Estimated by a model fitted to DFT

We ran estimated r²SCAN+rVV10 on MgAg(110) with a fcc Co(110) overlayer and found that its work of separation (WoS) is 2.57 J/m².
When CoB(210) with a Ni3Sn4(100) overlayer is calculated with estimated r²SCAN+rVV10, the work of separation (WoS) is 3.09 J/m².
We ran estimated r²SCAN+rVV10 on KTbS2(10-14) with a ScPt3(100) overlayer (remark: this method failed a lab check: work of separation) and found that its work of separation (WoS) is 1.57 J/m².
We ran estimated r²SCAN+rVV10 on BAs(111)B with a NaLuS2(0001) overlayer and found that its work of separation (WoS) is 0.48 J/m².
We ran estimated r²SCAN+rVV10 on TlBr(110) with an YGe3(021) overlayer (remark: this method failed a lab check: work of separation) and found that its work of separation (WoS) is 0.6 J/m².
When ZrRh3(100) with an AlB2-type YSi2(10-10) overlayer is calculated with estimated r²SCAN+rVV10, the work of separation (WoS) is 5.99 J/m².
When P4/mmm NbIr(100) on Pm-3m Ti3InN(111) is calculated with estimated r²SCAN+rVV10, the work of separation (WoS) is 5.01 J/m².
We ran estimated r²SCAN+rVV10 on P6/mmm YB2(10-11) on Pmn21 WTe2(001) and found that its work of separation (WoS) is 1.03 J/m².
We ran estimated r²SCAN+rVV10 on YB2(10-11) with a PdGa(110) overlayer and found that its work of separation (WoS) is 2.83 J/m².
We ran estimated r²SCAN+rVV10 on Tl(0001) on W-ended tungsten carbide-type WC(0001) (remark: this method has passed no lab check, and failed one on pairs that react) and found that its interfacial cleavage energy is 2.17 J/m².
When TaTe4(100) with a Mo3Al2C(110) overlayer is calculated with estimated r²SCAN+rVV10, the work of separation (WoS) is 1.56 J/m².
When Mo(110) on molybdenum disilicide-type WSi2(001) is calculated with estimated r²SCAN+rVV10 (remark: this method has passed no lab check, and failed one on pairs that react), the interfacial cleavage energy is 4.69 J/m².